formula & space group & system & functional & remark & result \\
\hline
Cu2HgI3F & P-1 & - & ML-HSE06 hybrid DFT & - & estimated band gap 1.46 eV \\
NiP on GaAs(001) & - & - & ML-r2SCAN with HSE06 band edges & this method failed a lab check & electron Schottky barrier 0.73 eV \\
Pt3Sb4Se2 & P31m & (0001) surface & ML-r2SCAN meta-GGA & - & E_ads(C) from r2SCAN 4.63 eV \\
F-43m CdS(111)B on Fm-3m TaC(100) & - & - & ML-r2SCAN+rVV10 & this method failed a lab check & work of separation (WoS) 1.10 J m-2 \\
amorphous Ti57Ge43 oxide & - & - & ML-r2SCAN with HSE06's shift & a learned potential made the glass; this method failed a lab check & estimated Tauc-plot optical bandgap 4.34 eV \\
melt-quenched amorphous La0.39Hf0.32Ta0.29OxNy (N/(N+O) = 0.13) & - & - & ML-r2SCAN with HSE06's shift & a learned potential made the glass; this method failed a lab check & estimated Tauc-plot optical bandgap 4.10 eV \\
V2O5 (001) deposited on AgCu2PS4 (110) & - & - & ML-r2SCAN+rVV10 & this method failed a lab check & work of separation (WoS) 0.35 J m-2 \\
SrGe2B2O8 & Pnma & interchange of one Sr atom and one B atom, charge: 0 & ML-r2SCAN meta-GGA & - & formation energy of a close antisite pair 5.13 eV \\
Ta2O5 & C2/c & - & ML-HSE06 hybrid DFT & - & high-frequency dielectric constant 4.69 \\
TiCoAl5 & P4/mmm & (001) surface & ML-r2SCAN meta-GGA & - & specific surface energy 1.65 J m-2 \\
NaCl (100) covered by Au (111) & - & - & ML-r2SCAN+rVV10 with HSE06 band edges & this method failed a lab check & electron Schottky barrier 3.57 eV \\
Ba2Hg4S3O6F6 & Ibca & - & ML-r2SCAN+rVV10 & - & ΔHf -2.03 eV per atom \\
Al2O3 with a crystalline Ta3W metal gate & - & - & ML-r2SCAN meta-GGA & a learned potential made the glass & unrelaxed Wad 3.23 J m-2 \\
Ca2PdHfO6 & Fm-3m & neutral O vacancy (V_O), in the oxygen-rich limit & ML-r2SCAN+rVV10 & - & formation enthalpy 2.84 eV \\
RbPb26Se26F & Fm-3m & - & ML-HSEsol & - & ΔHf -0.67 eV per atom \\
ZnS0.3125Te0.6875–In0.125Al0.1875Ga0.6875As heterointerface (substrate: AlAs0.375Sb0.625(001)) & - & - & ML-HSE06 with spin–orbit coupling & this method failed a lab check & conduction band offset (In0.125Al0.1875Ga0.6875As relative to ZnS0.3125Te0.6875) -0.62 eV \\